Calculated results with some random noise added

We ran approximate HSE06 on a complex of substitutional carbon on the oxygen sublattice and tin on the indium site in bixbyite In2O3 (remark: C_O–Sn_In(+7) has rearranged away from the named sites; C_O–Sn_In(+7) may not be converged; C_O–Sn_In(+5) may not be converged) and found that its +7/+5 transition level relative to the CBM (downward) is 1.84 eV.

When a Li_Ga substitution paired with a lithium atom at an interstitial site in wurtzite GaN is calculated with approximate HSE06, the neutral complex dissociation energy is 3.48 eV.

We ran approximate r2SCAN on Cu in interstitial configuration in charge state +1 in Hf0.5Zr0.5O2 in hafnia's polar orthorhombic form, with Hf and Zr in alternate (001) planes and found that its migration barrier (along [1 0 0]) is 1.33 eV.

We ran approximate HSE06 on a complex of an extra Li atom between lattice sites and substitutional S on the O site at nearest-neighbour separation in monoclinic HfO2 (remark: S_O–Li_i(+7) may not be converged; S_O–Li_i(+5) may not be converged; the host may rearrange around S_O–Li_i(+7); a level of S_O–Li_i may be missing) and found that its thermodynamic charge transition level (+7/+5) from the valence band is 0.86 eV.

When the nearest-neighbour pair of Ca substituting for Ga and a single O vacancy in beta-Ga2O3 (space group C2/m) is calculated with approximate HSE06, the association energy for Ca_Ga(+1) + v_O(+2) → Ca_Ga–v_O(+3) is 0.52 eV.

We ran approximate HSE06 on F at an O site beside C on the O site in corundum (Al2O3) and found that its position of the +1/0 level above the VBM is 2.53 eV.

When Sc on Ce's site next to a vacancy of O in fluorite CeO2 is calculated with approximate HSE06, the defect-pair binding energy for Sc_Ce(0) + v_O(+2) → Sc_Ce–v_O(+2) is 0.6 eV.

When the La monovacancy next to a single Sr atom replacing La in hexagonal La2O3 (space group P-3m1) is calculated with approximate HSE06 (remark: the host may rearrange around Sr_La–v_La(0); the host may rearrange around Sr_La–v_La(-2)), the transition level for 0/-2 relative to the VBM is 1.05 eV.

We ran approximate HSE06 on the 1NN complex of a single Mn interstitial with a single B atom replacing Si in silicon and found that its pair binding energy (B_Si(-1) + Mn_i(+1) → B_Si–Mn_i(0)) is 0.32 eV.

We ran approximate r2SCAN on Zr(i) in charge state +2 in Ge (space group Fd-3m) (diamond-cubic, unpaired electrons: 2) and found that its migration energy (in all three dimensions) is 1.75 eV.

We ran approximate HSE06 on Cl at a site normally held by Se in the first coordination shell of Re on the W sublattice in 2H-WSe2 (space group P63/mmc) (remark: the donor level of Re_W is probably too deep) and found that its E_B (neutral) is 0.62 eV.

When the Si vacancy immediately neighbouring Hf on the Si sublattice in quartz (SiO2) (space group P3221) is calculated with approximate HSE06 (remark: the host may rearrange around Hf_Si–v_Si(-1); Hf_Si–v_Si can rearrange into a lower defect), the defect-pair binding energy for Hf_Si(0) + v_Si(-1) → Hf_Si–v_Si(-1) is 4.64 eV.

When the V_N defect immediately neighbouring the B-on-Si substitution in β-Si3N4 is calculated with approximate HSE06 (remark: B_Si–v_N(-2) has rearranged away from the named sites), the transition level for 0/-2 relative to the VBM is 5.18 eV.

When the 1NN complex of the C_N substitutional defect with one Ti atom in place of a host Al atom in wurtzite AlN is calculated with approximate HSE06, the pair binding energy (C_N(-1) + Ti_Al(0) → C_N–Ti_Al(-1)) is 0.79 eV.

When the interstitial Zn atom, q = 0 in Sc2O3 (space group Ia-3) (bixbyite) is calculated with approximate r2SCAN, the diffusion barrier (in all three dimensions) is 0.98 eV.

When a Si vacancy in zinc-blende SiGe (space group F-43m) (an ordered alloy) is calculated with approximate HSE06, the ε(0/-1) referenced to the valence band edge is 0.42 eV.

When an extra, interstitial F atom in 4H-SiC (space group P63mc) is calculated with approximate HSE06, the transition level above valence band (+1/-1) is 1.57 eV.

We ran approximate HSE06 on calcium on the lanthanum site paired with an oxygen vacancy in rhombohedral perovskite LaAlO3 and found that its pair binding energy for a Fermi level at mid-gap is 0.5 eV.

We ran approximate HSE06 on a carbon interstitial beside phosphorus substituting for carbon in diamond (remark: the host may rearrange around P_C–C_i(-1)) and found that its binding energy of the complex formed via P_C(0) + C_i(-1) → P_C–C_i(-1) is 5.76 eV.

When the nearest-neighbour configuration of the Ga monovacancy and Si occupying one In site in In0.5Ga0.5As, with In and Ga in alternate (001) planes (the real alloy is mostly random) is calculated with approximate HSE06 (remark: Si_In–v_Ga can rearrange into a lower defect; v_Ga can rearrange into a lower defect), the binding energy with the Fermi level at the conduction band's bottom is 0.25 eV.

We ran approximate HSE06 on one La atom in place of a host Ca atom next to an interstitial H atom in cubic CaF2 (remark: the host may rearrange around La_Ca–H_i(-1); the host may rearrange around La_Ca–H_i(-2)) and found that its -1/-2 level, VBM-referenced is 8.93 eV.

We ran approximate HSE06 on the first-neighbour pair formed by substitutional Cl on the S site and the H_i defect in bulk 2H-WS2 and found that its binding energy, neutral complex from neutral partners is 1.32 eV.

When boron in place of one magnesium atom paired with scandium on the magnesium site in B1 MgO is calculated with approximate HSE06 (remark: B_Mg–Sc_Mg(-2) has rearranged away from the named sites; some electrons of B_Mg(-2) may be the host's own), the defect-pair binding energy for B_Mg(-2) + Sc_Mg(0) → B_Mg–Sc_Mg(-2) is 1.53 eV.